A fitted model's guesses

Crystal & Functional & Valence offset (film less substrate) [eV] \\
\hline
tetragonal CdSiAs2(110) on top of cubic AlSb(110) & ML-r2SCAN+rVV10 with HSE06 band edges & -0.16 \\
cubic AlP(111)B on top of rhombohedral InSe(0001) & ML-r2SCAN+rVV10 with HSE06 band edges & 0.59 \\
hexagonal GaN(11-20) on top of orthorhombic Ag2BaSnS4(001) & ML-r2SCAN+rVV10 with HSE06 band edges & -1.44 \\
Pnma SrCaSi(001) on C2/c BiVO4(11-1), fit 2 & ML-r2SCAN+rVV10 with HSE06 band edges & 2.84 \\
tetragonal Si3Ge(112) [diamond structure (110)] on top of tetragonal YPO4(100) & ML-r2SCAN+rVV10 with HSE06 band edges & 4.64 \\
cubic Xe(110) on top of tetragonal Cu2CdGeSe4(001) & ML-r2SCAN+rVV10 with HSE06 band edges & -3.10 \\
hexagonal MoS2(0001) on top of hexagonal In2Se3(10-10) & ML-r2SCAN+rVV10 with HSE06 band edges & 0.37 \\
cubic SrTiO3(110) on top of cubic InP(110) & ML-r2SCAN+rVV10 with HSE06 band edges & -2.62 \\
cubic Li2AgSb(110) on top of hexagonal GaN(11-20) & ML-r2SCAN+rVV10 with HSE06 band edges & 2.64 \\
trigonal CaI2(0001) on top of cubic LiF(100) & ML-r2SCAN+rVV10 with HSE06 band edges & 2.81 \\
Fm-3m SrS(100) on P-43m Cu3CsSe4(100) & ML-r2SCAN+rVV10 with HSE06 band edges & -0.41 \\
tetragonal MgF2(110) on top of rhombohedral Ca2PI(10-14) & ML-r2SCAN+rVV10 with HSE06 band edges & -6.28 \\
tetragonal Si3Ge(112) [diamond structure (110)] on top of monoclinic Ga2Se3(010) & ML-r2SCAN+rVV10 with HSE06 band edges & 1.04 \\
Ia-3 La2O3(110) on P42/nmc Zn3P2(101) & ML-r2SCAN+rVV10 with HSE06 band edges & -3.11 \\
Pna21 ZnSiN2(010) on C2/m SrBi2O4(100) & ML-r2SCAN+rVV10 with HSE06 band edges & 0.50 \\
TiO2(112) [I41/amd] on top of rhombohedral RbLaO2(0001), fit 2 & ML-r2SCAN+rVV10 with HSE06 band edges & -2.69 \\